Surrogate-model predictions

Formula	System	Functional	Binding energy for E_F pinned at the host's own trapped hole's level [eV]
monoclinic HfO2	I substituting for O next to the C_O substitutional defect	surrogate HSE06	-3.26